Estimates for ideal, clean interfaces

ML-r2SCAN+rVV10 predicts that face-centered cubic Pt (110)/NiAs-type RhTe (10-10) has a work of separation of 2.48 J/m².

ML-r2SCAN+rVV10 gives Fm-3m TaN(100) on P6/mmm NbB2(10-11) a work of separation of 3.15 J/m².

ML-r2SCAN+rVV10 predicts that orthorhombic SrSn (111)/rhombohedral PdCoO2 (01-12) has a work of separation of 1.77 J/m².

ML-r2SCAN+rVV10 gives γ-Li3PO4 (100)/monoclinic AlNbO4 (20-1) a work of separation of 0.48 J/m².